Surrogate-model predictions

When interstitial Se atoms [+2] in orthorhombic YF3 is calculated with ML-predicted r2SCAN, the diffusion barrier is 1.25 eV.
When Mn on C moving with a neighbouring V_C in the -1 charge state in 4H-SiC is calculated with surrogate HSE06, the kinetic barrier to long-range diffusion is 4.31 eV.